Output of a DFT surrogate for materials that may not exist:

When C16H20N6Se8Sn (P-1) is calculated with ML-r2SCAN+rVV10, the effective mass (holes) is 5.0 m_e. We ran ML-r²SCAN on NaMgScTeSe2 (R3m) and found that its effective mass (holes) is 0.54 m_e. When ordered Cs1.5Rb1.5DyHo2Te6 (P2/m) is calculated with ML-r2SCAN+rVV10, the effective mass (holes) is 0.57 m_e. When VZrSr2O6 (P21/c) is calculated with ML-r2SCAN+U, the effective mass (holes) is 5.5 m_e. We ran ML-r²SCAN on BeCs3F5 (I4/mcm) and found that its effective mass (holes) is 4.3 m_e. We ran ML-r2SCAN+rVV10 on PdCuNp3Br7Cl12 (P3) and found that its effective mass (holes) is 10.1 m_e. When RbBSe3 (P21/c) is calculated with ML-r2SCAN+rVV10, the effective mass (holes) is 1.31 m_e. We ran ML-r²SCAN on Ti9PdO20 (I-4) and found that its effective mass (holes) is 5.6 m_e. We ran ML-r²SCAN on potassium aluminium hydride (KAlH4) (P4/mmm) and found that its effective mass (holes) is 0.91 m_e. We ran ML-r2SCAN+U+rVV10 on SrMnGe2Mo2Br14 (P1) and found that its effective mass (holes) is 3.9 m_e. When Y4Pb3F18 (Cc) is calculated with ML-r²SCAN, the effective mass (holes) is 10.9 m_e. We ran ML-r2SCAN+rVV10 on HgCsBr3 (P3121) and found that its effective mass (holes) is 1.03 m_e. We ran ML-r2SCAN+U+rVV10 on Mn2BaO8 (P-3) and found that its effective mass (holes) is 4.8 m_e. We ran ML-r²SCAN on Li2K2GeO4 (R-3) and found that its effective mass (holes) is 9.0 m_e. We ran ML-r²SCAN on MnVO8Se2 (P-1) and found that its effective mass (holes) is 4.1 m_e. We ran ML-r2SCAN+rVV10 on Ra2(CN2)I2 (Cm) and found that its effective mass (holes) is 3.3 m_e. When CuRb2Br4 (P4/mmm) is calculated with ML-r2SCAN+rVV10, the effective mass (holes) is 2.99 m_e. When CsK3Tl2Br6 (C2/m) is calculated with ML-r2SCAN+rVV10, the effective mass (holes) is 4.7 m_e. We ran ML-r2SCAN+rVV10 on Rb2NaYI6 (P-3m1) and found that its effective mass (holes) is 1.26 m_e. We ran ML-r²SCAN on NiHf3S6 (C2/m) and found that its effective mass (holes) is 0.65 m_e. When Fe4GdKAs6O21 (P-1) is calculated with ML-r2SCAN+U, the effective mass (holes) is 43 m_e. We ran ML-r2SCAN+rVV10 on C18H12N2MnO4 (C2/m) and found that its effective mass (holes) is 18.8 m_e. We ran ML-r2SCAN+rVV10 on H25C39S2N5 (C2/m) and found that its effective mass (holes) is 2.93 m_e. When KNaCeCl6 (P-31c) is calculated with ML-r2SCAN+rVV10, the effective mass (holes) is 16.2 m_e. When OsCs2O5 (Fmm2) is calculated with ML-r2SCAN+rVV10, the effective mass (holes) is 15.4 m_e. We ran ML-r²SCAN on Cu2(OH)3Cl (P21/c) and found that its effective mass (holes) is 5.6 m_e. When Mg3GaAg5Sn2Te3S8 (P-1) is calculated with ML-r²SCAN, the effective mass (holes) is 1.13 m_e. When HfZnRb2O4 (Pca21) is calculated with an ML model of a calculation of effective masses (r2SCAN on HSE06's structure, without spin-orbit coupling), the average hole effective mass is 6.5 m_e. When C6H14Cl2O8Sn (P21/c) is calculated with ML-r2SCAN+rVV10, the effective mass (holes) is 11.8 m_e. When AgBa9P5Se18 (P21/c) is calculated with ML-r2SCAN+rVV10, the effective mass (holes) is 3.4 m_e. We ran ML-r2SCAN+rVV10 on C8H8ClP3Se (P-1) and found that its effective mass (holes) is 6.1 m_e. We ran ML-r2SCAN+U on CrLaF7 (C2/c) and found that its effective mass (holes) is 16.3 m_e.